Estimates, from a fitted model

Columns: ML-estimated work function [electron volts]; ML-estimated Young's modulus [GPa]; ML-estimated formation energy [eV/atom]; ML-estimated melting point [K]; ML-estimated Debye temperature [K]
intermetallic MoEu₂: 2.8 38.2 0.09 1100 151
GaP₀.₉₃Bi₀.₀₇: 5.0 124 -0.47 1400 400
CoBrO₄: 5.8 54 -0.43 720 288
CaNi₂Sb₂ (calcium nickel antimonide): 4.0 76 -0.57 1400 255
Co2O: 4.6 121 -0.69 1500 363
Ba2Co (Pa-3): 2.2 15.9 0.09 740 110
H₂Se (Pbcm): 4.7 11.3 -0.07 310 169
intermetallic Dy₂Al: 3.3 77 -0.37 1300 229
InOCl: 5.4 56 -1.7 1400 242
SnTe₂ (tin telluride) (P-3m1): 5.1 36.6 -0.20 840 151
RbTe₀.₉₂S₀.₀₈: 3.4 20.0 -1.0 880 135
LaSbTeSe₂: 5.0 53 -1.2 1200 189
Cr₆K₁₂S₁₇Zn₂: 3.4 40.5 -1.2 1200 258
Li4ZrSi2: 3.2 79 -0.40 1200 453
intermetallic La₀.₇Ca₀.₃Ga₆: 4.1 91 -0.34 900 296
TlBi0.58Sb0.42Te2: 4.7 49.9 -0.25 890 158